ML estimates for materials that may not exist.

the junction between PbTiO3 and Pb0.5Ba0.5SnO3, pseudomorphic on LaScO3(001) was studied in an ML model of a dielectric-dependent hybrid + spin-orbit coupling (remark: this method failed a lab check), where its valence band offset of PbTiO3 with respect to Ba0.5Pb0.5SnO3 equals 1.08 eV.

Ba0.5Pb0.5SnO3/YInO3 on KNbO3(001) was studied in an ML model of a dielectric-dependent hybrid + spin-orbit coupling (remark: this method failed a lab check), where its valence band offset of Ba0.5Pb0.5SnO3 with respect to YInO3 equals 0.00 eV.

Within an ML model of a dielectric-dependent hybrid + spin-orbit coupling, the junction between SrSnO3 and Pb0.5Ca0.5HfO3, pseudomorphic on BaSnO3(001) (remark: this method failed a lab check) is found to have a valence band offset of SrSnO3 with respect to Ca0.5Pb0.5HfO3 of -1.47 eV.

Within an ML model of a dielectric-dependent hybrid + spin-orbit coupling, PbTiO3/BiGaO3 on SrTiO3(001) (remark: this method failed a lab check) is found to have a valence band offset of PbTiO3 with respect to BiGaO3 of 0.21 eV.

the junction between Y0.5Bi0.5Al0.75Sc0.25O3 and CaSnO3, pseudomorphic on PbZr0.25Ti0.75O3(001) was studied in an ML model of a dielectric-dependent hybrid + spin-orbit coupling (remark: this method failed a lab check), where its valence band offset of Y0.5Bi0.5Al0.75Sc0.25O3 with respect to CaSnO3 equals 1.61 eV.

Within an ML model of a dielectric-dependent hybrid + spin-orbit coupling, the junction between Sr0.5Pb0.5Zr0.25Ti0.75O3 and PbTiO3, pseudomorphic on KTaO3(001) (remark: this method failed a lab check) is found to have a valence band offset of Sr0.5Pb0.5Zr0.25Ti0.75O3 with respect to PbTiO3 of -0.22 eV.

Within an ML model of a dielectric-dependent hybrid + spin-orbit coupling, PbSnO3/Sr0.5Pb0.5Sn0.5Ge0.5O3 on KTaO3(001) (remark: this method failed a lab check) is found to have a valence band offset of PbSnO3 with respect to Sr0.5Pb0.5Sn0.5Ge0.5O3 of 0.00 eV.

the junction between β-Ga1.25Al0.75O3 and β-AlGa0.5In0.5O3, pseudomorphic on β-Al0.25Ga1.75O3(010) was studied in an ML model of a dielectric-dependent hybrid + spin-orbit coupling (remark: this method failed a lab check), where its valence band offset of β-Al0.75Ga1.25O3 with respect to β-AlIn0.5Ga0.5O3 equals 0.05 eV.